SrGeO2(SO4) (#11)
functional: ML-r²SCAN
estimated Eg: 4.15 eV